Estimated by a model fitted to DFT

monoclinic HfZrO₄ (001) [ferroelectric hafnia (100)]/Fe₂O₃ (101̄1) stack
functional: ML-predicted r2SCAN+rVV10
work of separation: 1.89 J/m²

NbPd₃ (001)/Cu (110) stack
functional: ML-predicted r2SCAN+rVV10
work of separation: 3.69 J/m²

IrO₂ (110)/TmTl (110) stack
functional: ML-predicted r2SCAN+rVV10
work of separation: 4.02 J/m²

DyH₂ (111)/PtTe₂ (0001) stack
functional: ML-predicted r2SCAN+rVV10
work of separation: 1.14 J/m²

ZrPtGe (101)/Cu₃Al (021) stack
functional: ML-predicted r2SCAN+rVV10
work of separation: 3.03 J/m²

CaF₂ (111)/Al₄CO₄ (110) stack
functional: ML-predicted r2SCAN+rVV10
work of separation: 1.32 J/m²

Zr₂Ni (110)/Al₄CO₄ (110) stack
functional: ML-predicted r2SCAN+rVV10
remark: this method failed a lab check: work of separation
work of separation: 2.26 J/m²

AlNbO₄ (201̄)/MgS (100) stack
functional: ML-predicted r2SCAN+rVV10
work of separation: 0.64 J/m²

HfTe₂ (0001)/SiC (111)A [F4̄3m] stack
functional: ML-predicted r2SCAN+rVV10
remark: this method failed a lab check: work of separation
work of separation: 0.69 J/m²

Fm-3m LaMg3(111) on R-3m Ti5Al2C3(0001)
functional: ML-predicted r2SCAN+rVV10
work of separation: 2.55 J/m²

TiH₂ (101)/Hf₂Ge (112) stack
functional: ML-predicted r2SCAN+rVV10
work of separation: 2.5 J/m²

P63/mmc C(0001) on P-62m CaAgAs(10-10)
functional: ML-predicted r2SCAN+rVV10
remark: this method failed a lab check: work of separation
work of separation: 0.47 J/m²

Sb₂S₃ (101)/RbF (100) stack
functional: ML-predicted r2SCAN+rVV10
work of separation: 0.27 J/m²

Fm-3m ZrB12(110) on F-43m CuI(110)
functional: ML-predicted r2SCAN+rVV10
remark: this method failed a lab check: work of separation
work of separation: 1.36 J/m²

Pm-3m LiTl(110) on Fd-3m CoCr2O4(110)
functional: ML-predicted r2SCAN+rVV10
remark: this method failed a lab check: work of separation
work of separation: 2.06 J/m²

Pt₅Se₄ (001)/Mo (110) stack
functional: ML-predicted r2SCAN+rVV10
work of separation: 2.95 J/m²

interface between Tl (0001) and Ca-ended orthorhombic perovskite-type CaSnO₃ (010)
functional: ML-predicted r2SCAN+rVV10
remark: this method failed a lab check: a work of adhesion's change between two substrates
work of separation: 0.57 J/m²

Co₂FeAl (111)/In (110) stack
functional: ML-predicted r2SCAN+rVV10
work of separation: 2.6 J/m²

Cu₃VS₄ (110)/Ho₂O₃ (110) stack
functional: ML-predicted r2SCAN+rVV10
work of separation: 1.01 J/m²

I4/mcm Pt3Ge(211) on Ibam SiSe2(010)
functional: ML-predicted r2SCAN+rVV10
remark: this method failed a lab check: work of separation
work of separation: 0.69 J/m²

TaN (101̄0) [P6̄2m]/Tl₂PtCl₆ (111) stack
functional: ML-predicted r2SCAN+rVV10
remark: this method failed a lab check: work of separation
work of separation: 2.01 J/m²

TiAlN₂ (110) [rock salt (100)]/CuTe (001) stack
functional: ML-predicted r2SCAN+rVV10
work of separation: 0.69 J/m²

NdHg (100)/Tm₂O₂S (011̄1) stack
functional: ML-predicted r2SCAN+rVV10
remark: this method failed a lab check: work of separation
work of separation: 2.21 J/m²

Pm-3m ThRh3(100) on P6/mmm VB2(10-11)
functional: ML-predicted r2SCAN+rVV10
work of separation: 4.44 J/m²

interface between Cr (110) and fluorite-type CdF₂ (110)
functional: ML-predicted r2SCAN+rVV10
remark: this method failed a lab check: a work of adhesion's change between two substrates
work of separation: 2.32 J/m²

ScS (100)/Nb₃Al₂C (100) stack
functional: ML-predicted r2SCAN+rVV10
work of separation: 2.12 J/m²

Pm-3m HfIr3(100) on F-43m ZnS(110)
functional: ML-predicted r2SCAN+rVV10
remark: this method failed a lab check: work of separation
work of separation: 2.49 J/m²

Au (111)/LiNbO₂ (0001) stack
functional: ML-predicted r2SCAN+rVV10
remark: this method failed a lab check: work of separation
work of separation: 1.14 J/m²

V₂GaC (0001)/SnSe (100) [Pnma] stack
functional: ML-predicted r2SCAN+rVV10
remark: this method failed a lab check: work of separation
work of separation: 2.56 J/m²

hexagonal NbN (101̄2)/TiIr₃ (110) stack
functional: ML-predicted r2SCAN+rVV10
work of separation: 5.36 J/m²

Cmcm CrB(010) on Fm-3m TaC(100)
functional: ML-predicted r2SCAN+rVV10
work of separation: 3.78 J/m²

Hf (101̄1)/YP (100) stack
functional: ML-predicted r2SCAN+rVV10
work of separation: 2.27 J/m²